Estimates from a network trained on simulations for possibly hypothetical materials (not calculations).

crystal, space group, system, theory, E_vac − E_F [eV]
BaIr₂, "P6/mmm, No. 191", (213̄1) facet, ML-r²SCAN, 2.94